Within ML-r2SCAN+U, Ni3ClF5 (Cmmm) is found to have a valence-band separation E_v1 − E_v2 within the VBM spin channel of 0.055 eV. Ba3CuTa2O9 (C2/m) was studied in ML-r²SCAN, where its valence-band separation E_v1 − E_v2 within the VBM spin channel equals 0.307 eV. Cl3 F1 K2 Ni1 (Immm) was studied in ML-r2SCAN+U, where its valence-band separation E_v1 − E_v2 within the VBM spin channel equals 0.072 eV. Cu1 O2 Pd1 (Cmme) was studied in ML-r2SCAN+U, where its valence-band separation E_v1 − E_v2 within the VBM spin channel equals 0.162 eV. Ag1 Ca1 Fe1 O6 Sr1 (Pc) was studied in ML-r2SCAN+U, where its valence-band separation E_v1 − E_v2 within the VBM spin channel equals 0.004 eV. Within ML-r2SCAN+U, Al3 Cr1 Li4 O12 (P1) is found to have a valence-band separation E_v1 − E_v2 within the VBM spin channel of 0.114 eV. Within ML-r2SCAN+rVV10, C20H30MnN16O4Se2 (P-1) is found to have a valence-band separation E_v1 − E_v2 within the VBM spin channel of 0.176 eV. Within ML-r2SCAN+U, B4 Cl2 Mn1 O6 (P2_12_12_1) is found to have a valence-band separation E_v1 − E_v2 within the VBM spin channel of 0.003 eV. Within ML-r2SCAN+U, Ge2 Li1 O6 V1 (P2_1/c) is found to have a valence-band separation E_v1 − E_v2 within the VBM spin channel of 0.000 eV. Cr1 Ge1 O6 V1 (P4_2nm) was studied in ML-r²SCAN, where its valence-band separation E_v1 − E_v2 within the VBM spin channel equals 0.011 eV. Cu3(VO4)2 (R3) was studied in ML-r²SCAN, where its valence-band separation E_v1 − E_v2 within the VBM spin channel equals 0.027 eV. Within ML-r2SCAN+U, Al2 O4 V1 (Cmcm) is found to have a valence-band separation E_v1 − E_v2 within the VBM spin channel of 0.006 eV. F6 Ir1 Pt1 (R-3) was studied in ML-r²SCAN, where its valence-band separation E_v1 − E_v2 within the VBM spin channel equals 0.011 eV. La3 Np1 Rb4 S8 (R-3m) was studied in ML-r2SCAN+rVV10, where its valence-band separation E_v1 − E_v2 within the VBM spin channel equals 0.004 eV. Within ML-r²SCAN, Al1 Ni1 S7 Y3 (Fmm2) is found to have a valence-band separation E_v1 − E_v2 within the VBM spin channel of 0.004 eV. Within ML-r2SCAN+rVV10, Ba1 Mn1 Ra1 Se3 (P-1) is found to have a valence-band separation E_v1 − E_v2 within the VBM spin channel of 0.019 eV. CrTlSe2 (P1) was studied in ML-r²SCAN, where its valence-band separation E_v1 − E_v2 within the VBM spin channel equals 0.226 eV. K1 O5 P1 V1 (Pnma) was studied in ML-r2SCAN+U, where its valence-band separation E_v1 − E_v2 within the VBM spin channel equals 0.000 eV. Ba1 Mo1 S5 Si1 (C2/c) was studied in ML-r2SCAN+U, where its valence-band separation E_v1 − E_v2 within the VBM spin channel equals 0.038 eV. Cr1 O3 Sb1 (C2/c) was studied in ML-r²SCAN, where its valence-band separation E_v1 − E_v2 within the VBM spin channel equals 0.034 eV. Cu1 Ge2 Ni1 O6 (P-1) was studied in ML-r²SCAN, where its valence-band separation E_v1 − E_v2 within the VBM spin channel equals 0.201 eV. Within ML-r²SCAN, As4 Ba1 Cu3 Ni1 O17 Ti1 (P2_1) is found to have a valence-band separation E_v1 − E_v2 within the VBM spin channel of 0.005 eV. Within ML-r²SCAN, Cu2 Rb2 Se4 Th1 (C2/m) is found to have a valence-band separation E_v1 − E_v2 within the VBM spin channel of 0.224 eV. Within ML-r2SCAN+U+rVV10, I4 Mn1 Sn1 (C2/m) is found to have a valence-band separation E_v1 − E_v2 within the VBM spin channel of 0.269 eV. Ge8H7FeF3N4O4S (Cc) was studied in ML-r2SCAN+rVV10, where its valence-band separation E_v1 − E_v2 within the VBM spin channel equals 0.271 eV. Within ML-r2SCAN+U, Br6 Ce1 Li1 Rb2 (Fm-3m) is found to have a valence-band separation E_v1 − E_v2 within the VBM spin channel of 1.522 eV. Ag2 Cs1 K1 Se4 U1 (P4_2mc) was studied in ML-r2SCAN+rVV10, where its valence-band separation E_v1 − E_v2 within the VBM spin channel equals 0.206 eV. Within ML-r2SCAN+rVV10, C8H12N2NiO4S2 (P21) is found to have a valence-band separation E_v1 − E_v2 within the VBM spin channel of 0.014 eV. Within ML-r2SCAN+U, F2 Fe1 Mg1 Ni2 O8 V1 (P-1) is found to have a valence-band separation E_v1 − E_v2 within the VBM spin channel of 0.050 eV. Cu2Ga2O5 (P-3m1) was studied in ML-r²SCAN, where its valence-band separation E_v1 − E_v2 within the VBM spin channel equals 0.007 eV. La6V9Fe2O30 (P4/mmm) was studied in ML-r2SCAN+U, where its valence-band separation E_v1 − E_v2 within the VBM spin channel equals 0.010 eV. Ce2 K3 S6 Y1 (C2/m) was studied in ML-r²SCAN, where its valence-band separation E_v1 − E_v2 within the VBM spin channel equals 0.344 eV.